Estimates, from a fitted model

# ML-estimated hardness [HV]; ML-estimated volume per atom [Å^3]
Ho6Ag2SO13 = 741 13.7
Sc1.1Se0.3S1.7 = 370 21
ZrCo8C7 = 1460 9.4
Ni0.962Fe1.17Cu0.027Ir0.012Pt1.829 = 283 13.3
Ta2.16Cr0.84 = 749 16.5
Zr3Ni0.95Cu0.05O = 906 16.1
cubic Co3PPb [Pm-3m, No. 221] = 522 13.6
Si2.82Sn0.18N4 = 2230 11.0